Ti2GeF10 [#5], fluorine-site vacancy (V_F) by ML-r²SCAN+rVV10 with HSE06 band edges (remark: further charges may be stable) => acceptor ionization energy (-1/0) 4.27 eV
amorphous Y0.9Sb0.1O1.5 on GaN by ML-r²SCAN with hybrid band edges (remark: a learned potential made the glass; this method failed a lab check) => ΔEc (Y0.9Sb0.1O1.5 relative to GaN) 1.15 eV
La2Ga12Al7 [#147] by ML-r²SCAN => ωp 4.87 eV
C15H26O3S [#1] by ML-r²SCAN+rVV10 => mh 14.5 m0